Estimates, from a fitted model

Columns: ML-estimated linear thermal expansion coefficient [ppm/°C]; ML-estimated thermal conductivity [W/(cm K)]; ML-estimated formation enthalpy [eV atom⁻¹]; ML-estimated characteristic Debye temperature [kelvins]; ML-estimated melting point [K]
InGaMo3 7.8 0.164 -0.03 360 1662
Ge0.85Cd0.15Te 16 0.0097 -0.22 200 820
MgSrC2O6 16 0.0314 -2.43 490 1340
Re2Nd2O7 7.2 0.0315 -2.68 430 2046
ZnHoAsS 11 0.0252 -1.36 280 1777
Sc0.69Zr0.31Al3 (space group Pm-3m) 15 0.418 -0.49 560 1663
CuNd2S4 (space group I4/mmm) 13 0.0127 -1.84 290 1564
MnSi2 11 0.103 -0.28 730 1498
Mn3Ag5 19 0.420 0.03 250 1254
K0.9Na0.1TaO3 (space group Pm-3m) 7.4 0.085 -2.93 510 2085
Al2Ge3Co3O12 7.2 0.0437 -2.18 620 1779
BiEuO3 (space group Pna2_1) 10 0.0236 -2.44 300 1672
Yb0.3Co0.2Mn3.8Sb12 16 0.0204 -0.14 250 967
Cd0.9Hg0.1Te 4.9 0.0160 -0.47 160 1231
Co1.85Al1.15O4 7.9 0.099 -2.21 630 2235
Fe2Rb2O3 19 0.0234 -1.59 260 1233
LaMnRbO4 14 0.0222 -2.67 390 1675
Ta3La5O15 9 0.0222 -3.59 390 2349
YbMnF7 16 0.0204 -3.28 290 936
Cu6Si5 14 0.445 -0.05 420 957
Ti3Si0.26Ge0.74C2 9 0.336 -0.90 730 2466
GeO (space group P6_3/mmc) 16 0.066 -1.40 360 987
Hf2SO 9 0.109 -2.15 330 2401
Cd2Pd4Pt (space group I4/mmm) 13 0.67 -0.33 250 1430